Machine-learning estimates, not calculations

Task: estimate the ML-DFT-HSE06 result for the lithium–oxygen complex (Li_{Ga}–O_{i}) in wurtzite gallium nitride (remark: shallow levels aren't counted).
Answer: charge-state transition level (0/-1) referenced to the VBM 1.15 eV

Q: What does ML-predicted DFT-HSE06 give for Sc on Hf's site next to Si on Hf's site in HfO2 (space group Pca21) (remark: shallow levels aren't counted)?
A: The charge-state transition level (+1/0) referenced to the VBM is 0.73 eV.